Machine-learning estimates, not calculations

[surrogate r2SCAN+rVV10] cubic ZrOS(110) covered by cubic ScRh3(110) (remark: this method failed a lab check: work of separation): separation work = 2.37 J m-2
[surrogate r2SCAN+rVV10] Fm-3m Pb(100) on Immm LiC(101) (remark: this method failed a lab check: work of separation): separation work = 0.36 J m-2
[surrogate r2SCAN+rVV10] hexagonal MnTe(0001) covered by tetragonal La2BiO2(101) (remark: this method failed a lab check: work of separation): separation work = 1.11 J m-2
[surrogate r2SCAN+rVV10] orthorhombic PdGe(011) covered by hexagonal NbN(10-12): separation work = 3.46 J m-2
[surrogate r2SCAN+rVV10] P63/mmc Tc(10-10) on R-3c InF3(10-11) (remark: this method failed a lab check: work of separation): separation work = 1.81 J m-2
[surrogate r2SCAN+rVV10] tetragonal BaTiO3(210) covered by cubic Na2S(111): separation work = 0.9 J m-2
[surrogate r2SCAN+rVV10] hexagonal ScAl3C3(0001) covered by orthorhombic OsP2(001): separation work = 1.9 J m-2
[surrogate r2SCAN+rVV10] monoclinic Zn2V2O7(110) covered by hexagonal Ti2GaN(0001) (remark: this method failed a lab check: work of separation): separation work = 4.27 J m-2